(In,Be)Ox-inserted amorphous SiO2/HfO2 (inserted cations: 75% In, 25% Be) by ML-r2SCAN (remark: a learned potential made the glass; this method failed a lab check; the HfO2 is largely crystalline) -> Vt shift -0.110 V
(Ra,Ge)Ox-inserted amorphous SiO2/HfO2 (inserted cations: 75% Ra, 25% Ge) by ML-r2SCAN (remark: a learned potential made the glass; this method failed a lab check; the HfO2 is largely crystalline) -> Vt shift -1.008 V
(V,Pm)Ox-inserted amorphous SiO2/HfO2 (inserted cations: 75% V, 25% Pm) by ML-r2SCAN (remark: a learned potential made the glass; this method failed a lab check; the HfO2 is largely crystalline) -> Vt shift -0.276 V
(Ti,Ca)Ox-inserted amorphous SiO2/HfO2 (inserted cations: 75% Ti, 25% Ca) by ML-r2SCAN (remark: a learned potential made the glass; this method failed a lab check; the HfO2 is largely crystalline) -> Vt shift -0.266 V
(Mo,Pm)Ox-inserted amorphous SiO2/HfO2 (inserted cations: 75% Mo, 25% Pm) by ML-r2SCAN (remark: a learned potential made the glass; this method failed a lab check; the HfO2 is largely crystalline) -> Vt shift -0.324 V
(Ti,Nd)Ox-inserted amorphous SiO2/HfO2 (inserted cations: 75% Ti, 25% Nd) by ML-r2SCAN (remark: a learned potential made the glass; this method failed a lab check; the HfO2 is largely crystalline) -> Vt shift -0.186 V
amorphous SiO2/HfO2 with an oxide layer of 75% Be and 25% Rb by ML-r2SCAN (remark: a learned potential made the glass; this method failed a lab check; the HfO2 is largely crystalline) -> Vt shift -0.564 V
stack with Ti oxide between amorphous SiO2 and amorphous HfO2 at a coverage of 3.6×10¹⁴ cations/cm² by ML-r2SCAN (remark: a learned potential made the glass; this method failed a lab check; the HfO2 is largely crystalline) -> Vt shift -0.090 V
stack with W oxide between amorphous SiO2 and amorphous HfO2 at a coverage of 3.6×10¹⁴ cations/cm² by ML-r2SCAN (remark: a learned potential made the glass; this method failed a lab check; the HfO2 is largely crystalline) -> Vt shift -0.222 V
amorphous SiO2/HfO2 with an oxide layer of 50% Zn and 50% Y by ML-r2SCAN (remark: a learned potential made the glass; this method failed a lab check; the HfO2 is largely crystalline) -> Vt shift -0.363 V
stack with Au oxide between amorphous SiO2 and amorphous HfO2 by ML-r2SCAN (remark: a learned potential made the glass; this method failed a lab check; the HfO2 is largely crystalline) -> Vt shift -0.607 V
amorphous SiO2/HfO2 gate stack with 3.6×10¹⁴ cations/cm² in its 50% Bi–50% Cs oxide dipole layer by ML-r2SCAN (remark: a learned potential made the glass; this method failed a lab check; the HfO2 is largely crystalline) -> Vt shift -1.583 V
amorphous SiO2/HfO2 with an oxide layer of 50% Mg and 50% V by ML-r2SCAN (remark: a learned potential made the glass; this method failed a lab check; the HfO2 is largely crystalline) -> Vt shift -0.202 V
(Ga,V)Ox-inserted amorphous SiO2/HfO2 (inserted cations: 50% Ga, 50% V) by ML-r2SCAN (remark: a learned potential made the glass; this method failed a lab check; the HfO2 is largely crystalline) -> Vt shift -0.018 V
(Be,Ac)Ox-inserted amorphous SiO2/HfO2 (inserted cations: 75% Be, 25% Ac) by ML-r2SCAN (remark: a learned potential made the glass; this method failed a lab check; the HfO2 is largely crystalline) -> Vt shift -0.164 V
(Pb,La)Ox-inserted amorphous SiO2/HfO2 (inserted cations: 75% Pb, 25% La) by ML-r2SCAN (remark: a learned potential made the glass; this method failed a lab check; the HfO2 is largely crystalline) -> Vt shift -0.849 V
(Ta,W)Ox-inserted amorphous SiO2/HfO2 (inserted cations: 75% Ta, 25% W) by ML-r2SCAN (remark: a learned potential made the glass; this method failed a lab check; the HfO2 is largely crystalline) -> Vt shift -0.226 V
(Zr,Ca)Ox-inserted amorphous SiO2/HfO2 (inserted cations: 75% Zr, 25% Ca) by ML-r2SCAN (remark: a learned potential made the glass; this method failed a lab check; the HfO2 is largely crystalline) -> Vt shift -0.299 V
(Ga,Eu)Ox-inserted amorphous SiO2/HfO2 (inserted cations: 75% Ga, 25% Eu) by ML-r2SCAN (remark: a learned potential made the glass; this method failed a lab check; the HfO2 is largely crystalline) -> Vt shift -0.046 V
(Ca,In)Ox-inserted amorphous SiO2/HfO2 (inserted cations: 50% Ca, 50% In) by ML-r2SCAN (remark: a learned potential made the glass; this method failed a lab check; the HfO2 is largely crystalline) -> Vt shift -0.582 V
(Al,Tl)Ox-inserted amorphous SiO2/HfO2 (inserted cations: 50% Al, 50% Tl) by ML-r2SCAN (remark: a learned potential made the glass; this method failed a lab check; the HfO2 is largely crystalline) -> Vt shift -0.729 V
(Be,Ra)Ox-inserted amorphous SiO2/HfO2 (inserted cations: 50% Be, 50% Ra) by ML-r2SCAN (remark: a learned potential made the glass; this method failed a lab check; the HfO2 is largely crystalline) -> Vt shift -0.669 V
(Cs,Ra)Ox-inserted amorphous SiO2/HfO2 (inserted cations: 75% Cs, 25% Ra) by ML-r2SCAN (remark: a learned potential made the glass; this method failed a lab check; the HfO2 is largely crystalline) -> Vt shift -2.056 V
amorphous SiO2/HfO2 with an oxide layer of 75% Ge and 25% Al by ML-r2SCAN (remark: a learned potential made the glass; this method failed a lab check; the HfO2 is largely crystalline) -> Vt shift 0.022 V
amorphous SiO2/HfO2 with an oxide layer of 50% Ge and 50% Yb, at 3.6×10¹⁴ cations/cm² by ML-r2SCAN (remark: a learned potential made the glass; this method failed a lab check; the HfO2 is largely crystalline) -> Vt shift -0.124 V
(Sr,Mg)Ox-inserted amorphous SiO2/HfO2 (inserted cations: 50% Sr, 50% Mg) by ML-r2SCAN (remark: a learned potential made the glass; this method failed a lab check; the HfO2 is largely crystalline) -> Vt shift -0.830 V
(Zr,Nb)Ox-inserted amorphous SiO2/HfO2 (inserted cations: 75% Zr, 25% Nb) by ML-r2SCAN (remark: a learned potential made the glass; this method failed a lab check; the HfO2 is largely crystalline) -> Vt shift -0.087 V
stack with Rb oxide between amorphous SiO2 and amorphous HfO2 by ML-r2SCAN (remark: a learned potential made the glass; this method failed a lab check; the HfO2 is largely crystalline) -> Vt shift -2.192 V
(B,Be)Ox-inserted amorphous SiO2/HfO2 (inserted cations: 75% B, 25% Be) by ML-r2SCAN (remark: a learned potential made the glass; this method failed a lab check; the HfO2 is largely crystalline) -> Vt shift -0.054 V
(Na,La)Ox-inserted amorphous SiO2/HfO2 (inserted cations: 75% Na, 25% La) by ML-r2SCAN (remark: a learned potential made the glass; this method failed a lab check; the HfO2 is largely crystalline) -> Vt shift -1.415 V
(Lu,Na)Ox-inserted amorphous SiO2/HfO2 (inserted cations: 75% Lu, 25% Na) by ML-r2SCAN (remark: a learned potential made the glass; this method failed a lab check; the HfO2 is largely crystalline) -> Vt shift -0.691 V
(Ga,Ti)Ox-inserted amorphous SiO2/HfO2 (inserted cations: 75% Ga, 25% Ti) by ML-r2SCAN (remark: a learned potential made the glass; this method failed a lab check; the HfO2 is largely crystalline) -> Vt shift 0.108 V